ML-r2SCAN+rVV10 predicts that melt-quenched amorphous germanium calcium oxide (Ge0.83Ca0.17O1.83) (remark: a learned potential made the glass) has a density of 3.95 g/cm³.

ML-r2SCAN+rVV10 predicts that melt-quenched amorphous SiLaBON (29.7 at.% Si, 3.2 at.% La, 2.9 at.% B, 55.9 at.% O and 8.4 at.% N) (remark: a learned potential made the glass) has a density of 2.74 g/cm³.

ML-r2SCAN+rVV10 gives amorphous Hf83Sr13Si4 oxide (remark: a learned potential made the glass) a density of 8.49 g/cm³.

ML-r2SCAN+rVV10 predicts that melt-quenched amorphous HfAlON (36.19 at.% Hf, 0.74 at.% Al, 42.26 at.% O and 20.81 at.% N) (remark: a learned potential made the glass) has a density of 9.87 g/cm³.

ML-r2SCAN+rVV10 predicts that melt-quenched amorphous tantalum gallium germanium oxide (Ga/(Ta+Ga+Ge) = 0.21, Ge/(Ta+Ga+Ge) = 0.19) (remark: a learned potential made the glass) has a density of 6.44 g/cm³.

ML-r2SCAN+rVV10 predicts that melt-quenched amorphous lanthanum hafnium oxide (La0.86Hf0.14O1.57) (remark: a learned potential made the glass) has a density of 6.65 g/cm³.

ML-r2SCAN meta-GGA predicts that melt-quenched amorphous B-Zr-Ti-P (18 at.% Zr, 16 at.% Ti and 14 at.% P, balance B) (remark: a learned potential made the glass) has a density of 5.06 g/cm³.

ML-r2SCAN+rVV10 gives amorphous Ni71Ti15Nb14 oxide (remark: a learned potential made the glass) a density of 5.21 g/cm³.

ML-r2SCAN+rVV10 predicts that amorphous Zn61Sn30Mg9 oxide (remark: a learned potential made the glass) has a density of 5.86 g/cm³.

ML-r2SCAN meta-GGA gives amorphous Co62W23Nb15 (remark: a learned potential made the glass) a density of 11.94 g/cm³.

ML-r2SCAN+rVV10 gives amorphous Ge12Se35Te53 (remark: a learned potential made the glass) a density of 5.10 g/cm³.

ML-r2SCAN+rVV10 predicts that melt-quenched amorphous zinc silicon tungsten indium oxide (Si/(Zn+Si+W+In) = 0.29, W/(Zn+Si+W+In) = 0.14, In/(Zn+Si+W+In) = 0.12) (remark: a learned potential made the glass) has a density of 4.99 g/cm³.

ML-r2SCAN+rVV10 gives amorphous Si78Ni22 oxide (remark: a learned potential made the glass) a density of 2.55 g/cm³.

ML-r2SCAN meta-GGA gives a-Ni-Mo-Si (14 at.% Mo and 9 at.% Si, balance Ni) (remark: a learned potential made the glass) a density of 8.91 g/cm³.

ML-r2SCAN+rVV10 predicts that amorphous Ga39Ge7Te46Se8 (remark: a learned potential made the glass) has a density of 5.29 g/cm³.

ML-r2SCAN+rVV10 gives melt-quenched amorphous niobium tantalum lanthanum oxide (Ta/(Nb+Ta+La) = 0.26, La/(Nb+Ta+La) = 0.09) (remark: a learned potential made the glass) a density of 5.25 g/cm³.